Machine-learning estimates, not calculations

Formula; Symmetry; Case; Functional; Remark; Result
α-Al2O3; R-3c, #167; Sn_Al–C_Al center; ML-DFT-HSE06; -; binding energy (C_Al′′′ + Sn_Al′ + e⁻ ⇌ (C_Al-Sn_Al)′′′′′, isolated defects minus complex) 1.89 eV
wurtzite GaN; -; complex formed by vanadium at an interstitial site and Ga-site Nb; ML-predicted DFT-HSE06; shallow levels aren't counted; transition level ε(5+/4+) measured from the VBM 0.55 eV
B4 ZnO; -; Zn_i–H_i center; surrogate DFT-HSE06; shallow levels aren't counted; transition level ε(3+/1+) measured from the VBM 2.21 eV
cubic BN; F-43m, #216; Br_i migration, zinc-blende, singly negative; ML-DFT-HSE06; -; migration barrier 2.69 eV
β-Ga2O3; C2/m, #12; Ga_i–F_O center; ML-DFT-HSE06; -; binding energy (Fermi level at the host's own trapped hole's level, isolated defects minus complex) -1.16 eV
cubic ZnS; F-43m, #216; diffusion of Zn-site W via Zn vacancies, zinc-blende, doubly negative; ML-estimated DFT-r2SCAN; -; migration barrier 1.7 eV
monoclinic ZrO2; -; Cr_i–Mn_Zr center; surrogate DFT-HSE06; -; binding energy (Mn_Zr′ + Cr_i• ⇌ (Mn_Zr-Cr_i)×, isolated defects minus complex) 1.59 eV
diamond cubic Si; Fd-3m; interstitial Li next to interstitial Li; ML-estimated DFT-HSE06; -; binding energy (Li_i• + Li_i• ⇌ (Li_i-Li_i)••, isolated defects minus complex) -0.39 eV
cubic Sc2O3; Ia-3; La on Sc's site next to a vacancy of O; ML-DFT-HSE06; -; binding energy (La_Sc× + V_O′ ⇌ (La_Sc-V_O)′, isolated defects minus complex) 0.48 eV
ferroelectric orthorhombic HfO2; -; Lu_Hf–Fe_Hf center; surrogate DFT-HSE06; -; binding energy (Fermi energy at the conduction band edge, isolated defects minus complex) -0.25 eV
cubic BAs; F-43m, #216; Ru_i migration, zinc-blende, net charge 0; ML-DFT-HSE06; -; migration barrier 1.92 eV
β-Si3N4; P63/m, #176; Li_i–C_Si center; estimated DFT-HSE06; shallow levels aren't counted; transition level ε(1-/3-) measured from the VBM 4.8 eV
rutile GeO2; P42/mnm; Cd on Ge's site next to Fe on Ge's site; ML-predicted DFT-HSE06; shallow levels aren't counted; transition level ε(2-/3-) measured from the VBM 2.52 eV
monoclinic ZrHfO4; Pc, #7; O_i–B_Hf center, an ordered alloy; ML-DFT-HSE06; shallow levels aren't counted; transition level ε(1-/3-) measured from the VBM 2.47 eV
2H-WSe2; -; Si_W–Ga_W center; estimated DFT-HSE06; shallow levels aren't counted; transition level ε(2-/3-) measured from the VBM 0.94 eV
HfSiO4; I41/amd; In on Si's site next to interstitial Be; ML-DFT-HSE06; -; binding energy (In_Si′ + Be_i•• ⇌ (In_Si-Be_i)•, isolated defects minus complex) 1.26 eV
cubic CaF2; Fm-3m, #225; Sb_i migration, fluorite-type, singly negative; surrogate DFT-HSE06; -; migration barrier 0.75 eV
wurtzite AlN; -; Ti_Al–Sr_Al center; ML-DFT-HSE06; shallow levels aren't counted; transition level ε(1+/0) measured down from the CBM 4.83 eV
4H-SiC; -; Sn_Si–In_C center; surrogate DFT-HSE06; shallow levels aren't counted; transition level ε(2+/1+) measured from the VBM 0.38 eV
zinc-blende GaAs; F-43m; Hf on Ga's site next to a vacancy of Ga; ML-predicted DFT-HSE06; -; binding energy (Hf_Ga• + V_Ga′′′ ⇌ (Hf_Ga-V_Ga)′′, isolated defects minus complex) 1.06 eV
TiO2; I41/amd; Mn migration by the interstitial mechanism, anatase, charge +2; ML-predicted DFT-HSE06; -; migration barrier 0.86 eV
tetragonal TiSrO3; -; Nb_Sr–In_Ti center; ML-DFT-HSE06; -; binding energy (Fermi energy at the conduction band edge, isolated defects minus complex) 0.07 eV
In2O3; Ia-3; N migration by the vacancy mechanism, bixbyite, on O's site, paired with a vacancy of O, charge -1; estimated DFT-r2SCAN; -; migration barrier 2.32 eV
hexagonal La2O3; P-3m1, #164; Hf_La–C_O center; ML-DFT-HSE06; -; binding energy (C_O•••• + Hf_La• ⇌ (C_O-Hf_La)•••••, isolated defects minus complex) 0.59 eV